Q: What does ML-r2SCAN and HSE06 give for Bi2InOsO7 (space group P1)?
A: The static dielectric constant κ is 45.1.

Task: estimate the ML-DFT (r2SCAN) result for amorphous 28.8Sc<sub>2</sub>O<sub>3</sub>–48.5SiO<sub>2</sub>–22.7La<sub>2</sub>O<sub>3</sub> (mol%) (remark: a learned potential made the glass).
Answer: predicted E<sub>gap</sub> (incl. tail states) 4.34 eV

Q: What does ML-r2SCAN+rVV10 give for CsLiBrCl (space group P-1)?
A: The bulk modulus is 16.4 GPa.

Q: What does ML-DFT (r2SCAN) give for Lu7NbPd9Au6 (space group P2/c)?
A: The formation energy from the elements is -0.87 eV/atom.